| Crystal | Space group | Functional | Predicted electronic band gap [eV] |
|---|---|---|---|
| InVAu4 | No. 164 | ML-r2SCAN+rVV10 | 0.0 |
| FeRePdRhN4 | P4/mmm | ML-rev-vdW-DF2 | 0.0 |